Machine-learning estimates, not calculations

When the NbGe2 (10-11)/RuAl (111) interface is calculated with ML-estimated r2SCAN+rVV10, the W_sep is 4.7 J m-2.
We ran ML-estimated r2SCAN+rVV10 on the Mg2GeO4 (110)/cubic GeTe (110) interface and found that its W_sep is 1.35 J m-2.